# Learned estimates of DFT results for real and hypothetical materials

Calculations on BaSrMn₂IrPd₁₀ (Pmmm) with ML-r2SCAN yield an estimated band gap of 0.00 eV. With ML-r2SCAN, we obtain for SrCu₂Ni₅Ge₄Bi (I4̄m2) an estimated band gap of 0.00 eV. With ML-r2SCAN, we obtain for YTaN2 (P4/mmm) an estimated band gap of 0.00 eV. Calculations on MnGaNbO₆ (P4₂nm) with ML-r2SCAN yield an estimated band gap of 1.39 eV.